Machine-learning estimates, not calculations

tetragonal NbAs (103) deposited on trigonal SiTe2 (10-10) / ML-r2SCAN+rVV10 / work per unit area to separate the interface into two free surfaces: 0.92 J/m2
cubic ZrRh3 (110) deposited on P-AuBr (001) / ML-r2SCAN+rVV10 (remark: this method failed a lab check: work of separation) / work per unit area to separate the interface into two free surfaces: 1.32 J/m2
cubic VH2 (110) deposited on cubic Mg3NF3 (100) / ML-r2SCAN+rVV10 (remark: this method failed a lab check: work of separation) / work per unit area to separate the interface into two free surfaces: 1.74 J/m2
I4/mcm V5Si3(101) on P63/mmc Ti3SiC2(0001) / ML-r2SCAN+rVV10 / work per unit area to separate the interface into two free surfaces: 4.3 J/m2
rock-salt CdO (100) deposited on orthorhombic Rb2S5 (001) / ML-r2SCAN+rVV10 / work per unit area to separate the interface into two free surfaces: 0.44 J/m2
D022 NbGa3 (101) deposited on hexagonal Ru (0001) / ML-r2SCAN+rVV10 / work per unit area to separate the interface into two free surfaces: 4.21 J/m2
Pnma LaBO3(101) on Fm-3m NaI(100) / ML-r2SCAN+rVV10 / work per unit area to separate the interface into two free surfaces: 0.4 J/m2
I4/mcm W2B(101) on P-4m2 InGaSb2(001) [zincblende (100)] / ML-r2SCAN+rVV10 (remark: this method failed a lab check: work of separation) / work per unit area to separate the interface into two free surfaces: 2.56 J/m2